Estimated by a model fitted to DFT

formula & functional & remark & work of interfacial separation [J/m2] \\
\hline
film of SrNbO$_{3}$(010) [Pnma] on GaP(100) [F$\bar{4}$3m] & ML-r2SCAN+rVV10 & this method failed a lab check: work of separation & 2.16 \\